# Learned estimates of DFT results for materials that may not exist (not simulated directly)

KSc₅Se₈ (space group C2/m, monoclinic) / ML-HSE / estimated band gap: 1.83 eV
K₅Cd₃F₁₂ (space group P-62m, hexagonal) / ML-HSE / estimated band gap: 0.00 eV
BaSrYHO₃ (space group P2₁, monoclinic) / ML-HSE / estimated band gap: 4.90 eV
Ca₂Mn₂Cd₂Te₅Se (space group P1, triclinic) / ML-HSE / estimated band gap: 2.43 eV
Rh₂VTe₂ (space group Pnma, orthorhombic) / ML-HSE / estimated band gap: 0.00 eV
Ba₂CdO₂Br₂ (space group C2/m, monoclinic) / ML-HSE / estimated band gap: 4.52 eV
LiCo₂O₄ (space group C2/c, monoclinic) / ML-HSE / estimated band gap: 2.55 eV
Si2GeH4 (space group P1) / ML-HSE / estimated band gap: 2.80 eV
BaSrRhTaO₆ (space group P2/m, monoclinic) / ML-HSE / estimated band gap: 2.89 eV
Au₃Fe(NH₃)₂(CN)₆ (space group C2/c, monoclinic) / ML-HSE / estimated band gap: 2.31 eV
Mg₆Se₅S (space group C2/m, monoclinic) / ML-HSE / estimated band gap: 2.86 eV
Be3Cu4Se (space group P-4m2) / ML-HSE / estimated band gap: 0.00 eV
TaMn2Si2SbO16 (space group R3) / ML-HSE / estimated band gap: 2.51 eV
CuTi₁₆S₃₂ (space group Pccm, orthorhombic) / ML-HSE / estimated band gap: 0.00 eV
Cs₂NbCu₂SbO₇ (space group P4/n, tetragonal) / an ML model of an optimally tuned hybrid with spin-orbit coupling / estimated band gap: 3.72 eV
CaCdTe₂ (space group Pmn2₁, orthorhombic) / ML-DD-r2SCANH with spin-orbit coupling / estimated band gap: 2.63 eV
Na2BiIO6 (space group C2) / ML-HSEsol / estimated band gap: 3.36 eV
Sr₂Ca₂Ga₂Ge₃ (space group P2/m, monoclinic) / ML-HSE / estimated band gap: 0.00 eV
Al₁₆C₈SeS₇ (space group I-4, tetragonal) / ML-HSE / estimated band gap: 2.37 eV
CoMnO₂ (space group P-4m2, tetragonal) / ML-GW (G0W0 from HSE06) / estimated band gap: 2.13 eV
NaLiO2 (space group Cmc21) / ML-HSE / estimated band gap: 4.47 eV
NbXeF₇ (space group P2₁/c, monoclinic) / an ML model of an optimally tuned hybrid with spin-orbit coupling / estimated band gap: 7.81 eV
K₆Rb₂V₃WS₄Cl₂₀ (space group R-3, rhombohedral) / ML-HSE / estimated band gap: 1.49 eV
CdAl₂Si₂O₇(OH)₂·H₂O (space group Pnma, orthorhombic) / ML-HSE / estimated band gap: 5.90 eV